Estimates for ideal, clean interfaces

compound & functional & remark & W$_{sep}$ [J/m^2] \\
\hline
Nb$_{2}$GaC(0001) (P6$_{3}$/mmc) on a KLaTe$_{2}$(0001) (R$\bar{3}$m) substrate & ML-estimated r2SCAN+rVV10 & this method failed a lab check: work of separation & 0.35 \\
Gd$_{2}$BiO$_{2}$(103) (I4/mmm) on a WB$_{2}$(0001) (P6$_{3}$/mmc) substrate & ML-estimated r2SCAN+rVV10 & - & 2.79 \\
Co$_{2}$B(110) (I4/mcm) on a Li(100) (Im$\bar{3}$m) substrate & ML-estimated r2SCAN+rVV10 & - & 2.93 \\
Pa(110) (I4/mmm) on a LiGa(110) (Fd$\bar{3}$m) substrate & ML-estimated r2SCAN+rVV10 & - & 2.68 \\
Cmcm ZrSi2(010) on P-3m1 MgO2H2(0001) & ML-estimated r2SCAN+rVV10 & this method failed a lab check: work of separation & 0.38 \\
La$_{2}$BiO$_{2}$(103) (I4/mmm) on a CaMg$_{2}$Sb$_{2}$(0001) (P$\bar{3}$m1) substrate & ML-estimated r2SCAN+rVV10 & this method failed a lab check: work of separation & 0.97 \\
Ti$_{2}$GaN(0001) (P6$_{3}$/mmc) on a Zr$_{2}$Si(101) (I4/mcm) substrate & ML-estimated r2SCAN+rVV10 & - & 3.59 \\
CoF$_{2}$(100) (P4$_{2}$/mnm) on a MgF$_{2}$(100) (P4$_{2}$/mnm) substrate & ML-estimated r2SCAN+rVV10 & - & 1.72 \\